Predictions of a model fitted to DFT for known or invented materials (not first-principles results).

When PtMgSi (P21/c, No. 14) is calculated with ML-r²SCAN, the elastic constant (C33) is 195 GPa.
We ran ML-r2SCAN+rVV10 and r2SCAN on Ge2P2Se6 (Pc, No. 7) and found that its elastic constant (C33) is 32 GPa.
We ran ML-r²SCAN on ScPd2Sn4 (P4/mmm) and found that its elastic constant (C33) is 127 GPa.
When TaHf2C2 (C2/c, No. 15) is calculated with ML-r²SCAN, the elastic constant (C33) is 408 GPa.
We ran ML-r²SCAN on ordered As1.2P0.8Rh (R3m, No. 160) and found that its elastic constant (C33) is 302 GPa.
We ran ML-r²SCAN on Dy2Se3 (P21/m, No. 11) and found that its elastic constant (C33) is 93 GPa.
When Co3MnSe4S4 (I-4m2, No. 119) is calculated with ML-r²SCAN, the elastic constant (C33) is 137 GPa.
When Y12Hf11AgPt9 (Cmmm) is calculated with ML-r²SCAN, the elastic constant (C33) is 148 GPa.
We ran ML-r²SCAN on Rh8Pt6Al2Ti3Zr2 (P4/nmm, No. 129) and found that its elastic constant (C33) is 328 GPa.
We ran ML-r2SCAN+U on Ru2O9As2 (Cmce, No. 64) and found that its elastic constant (C33) is 190 GPa.
When La4SbTe2 (I-42d) is calculated with ML-r2SCAN+rVV10, the elastic constant (C33) is 109 GPa.
When SnPd4Mn3 (P-6, No. 174) is calculated with ML-r²SCAN, the elastic constant (C33) is 191 GPa.
When NdCsS2 (P63/mmc, No. 194) is calculated with ML-r2SCAN+rVV10, the elastic constant (C33) is 78 GPa.
We ran ML-r2SCAN+U on LuSiNbO6 (P-31c) and found that its elastic constant (C33) is 227 GPa.
When Tl3TaCF9 (P42/n, No. 86) is calculated with ML-r²SCAN, the elastic constant (C33) is 50 GPa.
When TcNiAs (P-62m) is calculated with ML-r²SCAN, the elastic constant (C33) is 309 GPa.
When BaY3Al4 (Cmmm) is calculated with ML-r2SCAN+rVV10, the elastic constant (C33) is 80 GPa.
When MoTiSe4 (P-6m2, No. 187) is calculated with ML-r2SCAN+rVV10 and r2SCAN, the elastic constant (C33) is 37 GPa.
We ran ML-r²SCAN on RuMn3Sc4Sb4 (C222, No. 21) and found that its elastic constant (C33) is 150 GPa.
When TaRhPPt (I-4m2, No. 119) is calculated with ML-r²SCAN, the elastic constant (C33) is 381 GPa.
We ran ML-r2SCAN+U on VIrMnO6 (P4/mmm, No. 123) and found that its elastic constant (C33) is 441 GPa.
We ran ML-r2SCAN+U on HfCr3Sn2F18 (Cmm2) and found that its elastic constant (C33) is 78 GPa.
We ran ML-r2SCAN+U on SrNi2V2O8 (R-3, No. 148) and found that its elastic constant (C33) is 109 GPa.
We ran ML-r²SCAN on MoBaSeO6 (C2, No. 5) and found that its elastic constant (C33) is 84 GPa.
When AuPdV (P4/nmm, No. 129) is calculated with ML-r²SCAN, the elastic constant (C33) is 207 GPa.
When Bi2MgCaSr (Cmc21, No. 36) is calculated with ML-r2SCAN+rVV10, the elastic constant (C33) is 50 GPa.
We ran ML-r²SCAN on Ba2AgB2O6 (P31m, No. 157) and found that its elastic constant (C33) is 104 GPa.
We ran ML-r²SCAN on Hf3MnIr2Al3 (P-62m) and found that its elastic constant (C33) is 205 GPa.
When Ba2Pt6GeSi (R-3m) is calculated with ML-r²SCAN, the elastic constant (C33) is 166 GPa.
When Pd6AuSn (C2/m) is calculated with ML-r²SCAN, the elastic constant (C33) is 236 GPa.
We ran ML-r²SCAN on Rh5AgZn6 (Immm) and found that its elastic constant (C33) is 264 GPa.
When BaAl2Co (P-3m1) is calculated with ML-r²SCAN, the elastic constant (C33) is 91 GPa.